At the ML-r2SCAN level, orthorhombic intermetallic Sr$_4$AuGa$_3$ in Pmm2, no. 25 shows an optical absorption per unit volume of a small spherical particle in water between 400 and 700 nm of 29.3 μm²/μm³.
According to ML-r2SCAN, tetragonal intermetallic YbMo$_2$IrW$_{16}$ in P4bm, no. 100 has a lowest bulk plasmon energy of 17.3 eV.
At the ML-r2SCAN level, tetragonal intermetallic Sc$_4$NiCo$_2$Zn in P4, no. 75 shows a 13 component of the elastic stiffness tensor in Voigt notation of 59 GPa.
According to ML-r2SCAN, monoclinic intermetallic La$_3$Co$_2$Sn$_3$ in C2/m, no. 12 has a ρλ product along the least favorable axis of 51 ×10⁻¹⁶ Ω m².